Surrogate-model predictions

| Crystal | Space group | System | Method | Result |
|---|---|---|---|---|
| 3C-SiC | F-43m | complex of a single Ge atom replacing Si and the Se_Si substitutional defect at nearest-neighbour separation | estimated HSE06 | neutral binding energy -0.04 eV |
| HfO2 | Pca21 | Ca on Hf's site next to Lu on Hf's site | ML-predicted HSE06 | binding energy of the complex formed via Ca_Hf(0) + Lu_Hf(0) → Ca_Hf–Lu_Hf(0) 0.66 eV |